Estimates for ideal, clean interfaces

benitoite-type BaTiSi3O9(0001) on a fluorite ThO2(111) substrate was studied in estimated r2SCAN+rVV10, where its work of separation equals 1.2 J/m².
Within estimated r2SCAN+rVV10, tetragonal MoO2(100) on a PuBr3-type DyCl3(010) substrate (remark: this method failed a lab check: work of separation) is found to have a work of separation of 0.2 J/m².
Within estimated r2SCAN+rVV10, Pm-3m YZn(100) on Im-3m Ta(100) is found to have a work of separation of 3.5 J/m².
Within estimated r2SCAN+rVV10, Pm-3m LaPd3(111) on Pm-3m YAg(110) is found to have a work of separation of 2.6 J/m².
Within estimated r2SCAN+rVV10, cubic RuAl(111) on an orthorhombic Ag5SbS4(110) substrate (remark: this method failed a lab check: work of separation) is found to have a work of separation of 3.1 J/m².
Pm-3m TiIr3(100) on I-4 Ni3P(100) was studied in estimated r2SCAN+rVV10, where its work of separation equals 4.6 J/m².
hexagonal YB2(10-10) on a cubic C(110) substrate was studied in estimated r2SCAN+rVV10 (remark: this method failed a lab check: work of separation), where its work of separation equals 5.3 J/m².
cubic SrPd2(100) on a monoclinic ZnAs2(100) substrate was studied in estimated r2SCAN+rVV10 (remark: this method failed a lab check: work of separation), where its work of separation equals 1.6 J/m².
Within estimated r2SCAN+rVV10, cubic LaZn(110) on a cubic LaRh2(100) substrate is found to have a work of separation of 2.8 J/m².
Within estimated r2SCAN+rVV10, cubic MgTe2(100) on an orthorhombic FeSe2(010) substrate is found to have a work of separation of 0.4 J/m².
Within estimated r2SCAN+rVV10, cubic CoSi(100) on a cubic YMg(100) substrate is found to have a work of separation of 3.1 J/m².
a film of Ca(001) on MgF2(110) (rutile type) was studied in estimated r2SCAN+rVV10 (remark: this method failed a lab check: a work of adhesion's change between two substrates), where its work of separation equals 0.6 J/m².